ML-DD-RSH-CAM gives a Zr_Er center in NaErO2 in C2/c (remark: further charges may be stable; 4f levels left out) an ε(-1/0) − E_v of 7.25 eV.
ML-DFT (r2SCAN) gives the Ga_Ti + Ti_Ga antisite pair in Ga4TiO8 in C2/m (charge: 0) a formation energy of a pair of neighbouring anti-site defects of 0.25 eV.
ML-DFT (r2SCAN) gives Nb2Mn3Ir in C2/m an intraband plasma frequency of 1.81 eV.
ML-DFT (r2SCAN) predicts that glassy As–Te–Se (27 at.% As, 36 at.% Te and 37 at.% Se) (remark: a learned potential made the glass) has a DC dielectric constant of 19.0.
ML-DFT (r2SCAN) gives a V_O center in TiO2 in P2_12_12_1 (remark: further charges may be stable) an ε(0/+1) − E_v of 3.81 eV.
ML-r²SCAN with hybrid band edges predicts that amorphous B0.8Ti0.2O1.6 on GaN (remark: a learned potential made the glass; this method failed a lab check) has an electron injection barrier of 2.36 eV.
ML-hybrid DFT (HSE06) predicts that Cu2InScO6 in P-3m1 has an estimated bandgap of 1.83 eV.
ML-DFT (r2SCAN) gives barium in ruthenium at 750 K a grain-boundary segregation free energy ΔG_seg of -1.90 eV.